A fitted model's guesses for real and hypothetical materials:

When orthorhombic MnV8Te6 (space group Pmmn, No. 59) is calculated with ML-r2SCAN meta-GGA, the estimated band gap is 0.00 eV.
When tetragonal CsAl3Sb2Te2 (space group P4_2/mmc, No. 131) is calculated with ML-r²SCAN+rVV10, the estimated band gap is 1.25 eV.
We ran ML-r²SCAN+rVV10 on triclinic C18H24F12N8NiP2 (space group P-1, No. 2) and found that its estimated band gap is 2.73 eV.
When triclinic Tl2Zn27Be6S35 (space group P1, No. 1) is calculated with ML-r²SCANh, the estimated band gap is 1.47 eV.